## glassy La2O3/TiO2-doped SiO2 (17 mol% La2O3 and 7 mol% TiO2)
ML-DFT-HSE06 results
remark: a learned potential made the glass
estimated bandgap energy with band tails included: 5.17 eV

## amorphous Ga83Ta17 oxide
ML-r2SCAN+rVV10 results
remark: a learned potential made the glass
energy of formation ΔEf: -2.22 eV per atom